# A fitted model's guesses for materials that may not exist

Gd₂O₃ (Ia3̄), Os substituting for Gd, defect formation energy minimized over growth conditions; ML-r2SCAN with HSE06 band edges (remark: further charges may be stable); midgap formation energy 2.27 eV
AlAgTeS (C2/m); ML-r2SCAN and r2SCAN+rVV10; static k value 8.7
Mg₂CaSb₂ (P3̄m1), (101̄1) facet, from the bulk band edges; ML-r2SCAN+rVV10; valence band maximum below the vacuum level 3.88 eV
KAg2PO4 (I-42m); ML-HSE06 hybrid DFT; estimated bandgap 2.42 eV
Mg₂ZnTe₃O₉ (P1̄); ML-r2SCAN meta-GGA; bulk modulus B0 54 GPa
crystalline Mo₃AlC₄ in contact with Al₂O₃; ML-r2SCAN meta-GGA (remark: a learned potential made the glass; this method failed a lab check); effective workfunction Φ_eff 3.92 eV
Ta₀.₆La₀.₄O₁.₈N₀.₂/monolayer MoS₂ gate stack; ML-r2SCAN with hybrid band edges (remark: a learned potential made the glass; this method failed a lab check); CBM of Ta₀.₆La₀.₄O₁.₈N₀.₂ relative to MoS₂ 2.24 eV
NaNH₂ (P2₁/m), (111) facet, from the bulk band edges; ML-HSE06 hybrid DFT; valence band maximum below the vacuum level 4.75 eV
Pd₃FeAl₃Nd₂Sr₂ (P4/mmm); ML-r2SCAN meta-GGA; bare plasma frequency ωpl 2.54 eV
Sn₃CuZr₅ (P6₃/mcm), (0001) facet; ML-r2SCAN+rVV10; E_vac − EF 3.50 eV
YSc2Pb3 (P4/mmm); ML-r2SCAN meta-GGA; bare plasma frequency ωpl 4.17 eV
Rh₂NiV (R3̄m); ML-r2SCAN meta-GGA; bulk modulus B0 253 GPa
SrSbO₃F (P2₁/c), (010) facet, from the bulk band edges; ML-HSE06 hybrid DFT; valence band maximum below the vacuum level 7.30 eV
InAgI₂ (I4/mcm), (211) facet; ML-r2SCAN meta-GGA; valence band maximum below the vacuum level 5.32 eV
amorphous Se12As6S82; ML-r2SCAN+D3 (remark: a learned potential made the glass); formation energy E_f 0.03 eV/atom
Pd8OsSe15 (R3), neutral Se vacancy, Se-rich; ML-r2SCAN+rVV10; formation enthalpy 1.33 eV